Machine-learning estimates, not calculations

* ordered Hf0.5Zr0.5O2 (space group Pc), pair made of Fe incorporated on the Zr sublattice and Ga incorporated on the O sublattice, ordered alloy: surrogate HSE06 binding energy (positive if they attract) (Fe_Zr(-2) + Ga_O(-3) → Fe_Zr–Ga_O(-5)) -0.07 eV
* bixbyite indium oxide (space group Ia-3), pair made of a vacancy on the O sublattice and a C interstitial defect: estimated HSE06 binding energy (positive if they attract) (between neutral defects) 1.68 eV
* B4 zinc oxide, pair made of I incorporated on the O sublattice and a F interstitial defect: ML-HSE06 (remark: shallow levels aren't counted) transition level above valence band (+1/0) 0.74 eV
* ordered zincblende In0.5Ga0.5As, Ru_i migration, doubly positive: ML-estimated HSE06 migration barrier 0.97 eV
* quartz (silica) (space group P3_221), pair made of C incorporated on the O sublattice and Re incorporated on the Si sublattice: ML-estimated HSE06 (remark: shallow levels aren't counted) transition level below conduction band (+1/0) 3.79 eV
* magnesium oxide (space group Fm-3m), pair made of B incorporated on the Mg sublattice and Mn incorporated on the Mg sublattice: ML-estimated HSE06 binding energy (positive if they attract) (B_Mg(+1) + Mn_Mg(+1) → B_Mg–Mn_Mg(+2)) 0.38 eV
* diamond cubic silicon, pair made of Sb at a substitutional site and a Mn interstitial defect: estimated HSE06 binding energy (positive if they attract) (between neutral defects) 0.2 eV
* AlAs (space group F-43m), Ta migration by the interstitial mechanism, zinc-blende, charge +1: ML-r2SCAN migration barrier 1.72 eV
* polar orthorhombic hafnium oxide, Si_i migration, doubly positive: surrogate r2SCAN migration barrier 1.76 eV
* tetragonal zirconia, Mo_i migration, net charge +4: ML-HSE06 migration barrier 2.41 eV
* wurtzite gallium nitride, pair made of Hf incorporated on the Ga sublattice and In incorporated on the Ga sublattice: surrogate HSE06 binding energy (positive if they attract) (Hf_Ga(+1) + In_Ga(0) → Hf_Ga–In_Ga(+1)) 0.02 eV
* beta-silicon nitride, pair made of Ga incorporated on the Si sublattice and a H interstitial defect: ML-estimated HSE06 (remark: shallow levels aren't counted) transition level below conduction band (0/-2) 1.74 eV
* 4H-SiC (space group P63mc), interstitial Li next to interstitial Li: ML-predicted HSE06 binding energy (positive if they attract) (Fermi level at the valence band's top) -0.1 eV
* ZB gallium arsenide, pair made of S incorporated on the As sublattice and a Li interstitial defect: ML-estimated HSE06 binding energy (positive if they attract) (S_As(+1) + Li_i(+1) → S_As–Li_i(+2)) -0.44 eV
* rutile germanium dioxide (space group P4_2/mnm), pair made of Ag incorporated on the Ge sublattice and Sb incorporated on the Ge sublattice: estimated HSE06 binding energy (positive if they attract) (Fermi level at the conduction band's bottom) 1.2 eV
* SnO (space group P4/nmm), As migration by the interstitial mechanism, tetragonal, charge +3: ML-estimated r2SCAN migration barrier 1.02 eV
* bulk 2H-tungsten diselenide, Si_i migration, net charge 0: ML-estimated r2SCAN migration barrier 1.22 eV
* β-gallium oxide (space group C2/m), pair made of Mo incorporated on the Ga sublattice and Zr incorporated on the Ga sublattice: ML-estimated HSE06 binding energy (positive if they attract) (between neutral defects) 0.08 eV
* α-alumina (space group R-3c), pair made of Fe incorporated on the Al sublattice and a H interstitial defect: ML-predicted HSE06 (remark: shallow levels aren't counted) transition level above valence band (+1/0) 3.22 eV
* wurtzite BeO (space group P63mc), Ga on Be's site next to Ta on Be's site: ML-predicted HSE06 binding energy (positive if they attract) (Ga_Be(-1) + Ta_Be(-1) → Ga_Be–Ta_Be(-2)) 1.26 eV
* germanium-I, pair made of As at a substitutional site and a Ni interstitial defect: ML-estimated HSE06 binding energy (positive if they attract) (Fermi level at the conduction band's bottom) -0.01 eV
* zinc-blende CdTe (space group F-43m), F on Te's site next to I on Te's site: ML-HSE06 (remark: shallow levels aren't counted) transition level above valence band (+2/0) 1.14 eV
* Si2N2O (space group Cmc21), Ta migration by the interstitial mechanism, orthorhombic, charge +1: estimated r2SCAN migration barrier 0.93 eV
* bixbyite scandium oxide, Y_i migration, triply positive: estimated r2SCAN migration barrier 2.13 eV
* ZrSiO4 (space group I41/amd), Te migration by the interstitial mechanism, zircon-type, charge 0: surrogate r2SCAN migration barrier 0.25 eV
* zinc-blende ZnS (space group F-43m), C on S's site next to interstitial F: ML-HSE06 binding energy (positive if they attract) (Fermi level at mid-gap) 0.36 eV
* IGZO (space group P2/m), pair made of Si incorporated on the O sublattice and a vacancy on the O sublattice, ordered alloy: surrogate HSE06 (remark: shallow levels aren't counted) transition level above valence band (+6/+4) 1.01 eV
* c-boron nitride, pair made of Y incorporated on the B sublattice and interstitial N: ML-HSE06 (remark: shallow levels aren't counted) transition level above valence band (0/-1) 3.09 eV
* 2H-aluminum nitride, pair made of a vacancy on the Al sublattice and a vacancy on the Al sublattice: ML-HSE06 binding energy (positive if they attract) (v_Al(-2) + v_Al(-2) → v_Al–v_Al(-4)) -1.03 eV
* rhombohedral lanthanum aluminate, pair made of C incorporated on the La sublattice and a Fe interstitial defect: ML-estimated HSE06 (remark: shallow levels aren't counted) transition level above valence band (+1/0) 3.12 eV
* tetragonal SrTiO3 (space group I4/mcm), Be on Sr's site next to Sn on Sr's site: surrogate HSE06 (remark: shallow levels aren't counted) transition level above valence band (+2/0) 2.62 eV
* 2H-molybdenum disulfide, pair made of a vacancy on the S sublattice and a Li interstitial defect: ML-estimated HSE06 binding energy (positive if they attract) (v_S(-2) + Li_i(+1) → v_S–Li_i(-1)) 1.3 eV